Machine-learning estimates, not calculations

- P63/mmc Ta2AlC(0001) on P63/mmc Ti2AlN(0001): ML-estimated r2SCAN+rVV10 interface separation energy 6.21 J m-2
- C2/m NiPS3(001) on R-3c InF3(01-12): ML-estimated r2SCAN+rVV10 interface separation energy 0.38 J m-2
- Nb3Te (100) (Pm-3n)/PbTe (100) (Fm-3m) interface: ML-estimated r2SCAN+rVV10 (remark: this method failed a lab check: work of separation) interface separation energy 1.77 J m-2
- LaGa2 (10-12) (P6/mmm)/Sr3BiN (110) (Pm-3m) interface: ML-estimated r2SCAN+rVV10 (remark: this method failed a lab check: work of separation) interface separation energy 1.32 J m-2
- Fm-3m Cu(110) on P4/mmm MnPt(001): ML-estimated r2SCAN+rVV10 interface separation energy 3.38 J m-2
- KBiS2 (10-14) (R-3m)/ZnGa2O4 (100) (Fd-3m) interface: ML-estimated r2SCAN+rVV10 interface separation energy 0.95 J m-2
- NdZn (111) (Pm-3m)/Zr3AlN (010) (Cmcm) interface: ML-estimated r2SCAN+rVV10 interface separation energy 3.02 J m-2
- La2O2S (0001) (P-3m1)/ZnSe (111)A (F-43m) interface: ML-estimated r2SCAN+rVV10 interface separation energy 0.88 J m-2
- SmRh (111) (Pm-3m)/K3As (0001) (P63/mmc) interface: ML-estimated r2SCAN+rVV10 (remark: this method failed a lab check: work of separation) interface separation energy 1.1 J m-2
- Pt (001)/V-ended A15-structured V3Si (111): ML-estimated r2SCAN+rVV10 (remark: this method has passed no lab check, and failed one on pairs that react) work of interfacial separation per unit area 5.65 J m-2
- W (110) (Im-3m)/CrSi2 (10-10) (P6222) interface: ML-estimated r2SCAN+rVV10 (remark: this method failed a lab check: work of separation) interface separation energy 4.74 J m-2
- IrSi (101) (Pnma)/TaS2 (0001) (P63/mmc) interface: ML-estimated r2SCAN+rVV10 interface separation energy 1.23 J m-2